orthorhombic Ba<sub>7</sub>In<sub>2</sub>P<sub>2</sub> (space group Cmmm), (010) surface plane; ML-r2SCAN; work function φ: 2.43 eV
orthorhombic Au<sub>3</sub>Si (space group Pmmn), (201) surface plane; ML-r2SCAN; work function φ: 4.94 eV